Rough figures, taken from calculations and perturbed at random

Formula	Space group	Case	Method	Result
monoclinic HfO2	P21/c	Sc on Hf's site next to Si on Hf's site	approximate hybrid DFT (HSE06)	transition level above valence band (0/-1) 1.28 eV
α-GaN	-	C-Fe pair (C_Ga–Fe_Ga)	approximate hybrid DFT (HSE06)	transition level above valence band (+1/0) 2.09 eV